Task: estimate the ML-DFT (r2SCAN) result for rhombohedral Ca2Sc2O5 in #160 (remark: without LO-TO splitting).
Answer: highest zone-center phonon 686 cm-1

Task: estimate the ML-r2SCAN+U result for monoclinic CuRuO4 in #14 (remark: without LO-TO splitting).
Answer: highest zone-center phonon 728 cm-1

Q: What does ML-DFT (r2SCAN) give for rhombohedral Mg3In7C9N21 in #166 (remark: without LO-TO splitting)?
A: The highest zone-center phonon is 2241 cm-1.

Q: What does ML-DFT (r2SCAN) give for cubic TaZnSn in #216 (remark: without LO-TO splitting)?
A: The highest zone-center phonon is 213 cm-1.

Q: What does ML-DFT (r2SCAN) give for Li6B4O9 in P21/c (remark: without LO-TO splitting)?
A: The highest zone-center phonon is 1512 cm-1.

Task: estimate the ML-DFT (r2SCAN) result for orthorhombic Pa8Sn12Ir9Pt6 in #62 (remark: without LO-TO splitting).
Answer: highest zone-center phonon 216 cm-1

Task: estimate the ML-r2SCAN+rVV10 result for rhombohedral Cs2CuTaS4 in #166 (remark: without LO-TO splitting).
Answer: highest zone-center phonon 451 cm-1

Q: What does ML-r2SCAN+U give for trigonal RaMnIrO6 in #149 (remark: without LO-TO splitting)?
A: The highest zone-center phonon is 697 cm-1.

Q: What does ML-r2SCAN+rVV10 give for orthorhombic rubidium tetrathiotungstate (Rb2WS4) in #62 (remark: without LO-TO splitting)?
A: The highest zone-center phonon is 502 cm-1.

Task: estimate the ML-DFT (r2SCAN) result for triclinic Cs4U3Mo3O20 in #1 (remark: without LO-TO splitting).
Answer: highest zone-center phonon 972 cm-1

Task: estimate the ML-DFT (r2SCAN) result for PdAlCrO6 in P42nm (remark: without LO-TO splitting).
Answer: highest zone-center phonon 762 cm-1

Q: What does ML-DFT (r2SCAN) give for tetragonal Ba2AgSeO6 in #87 (remark: without LO-TO splitting)?
A: The highest zone-center phonon is 684 cm-1.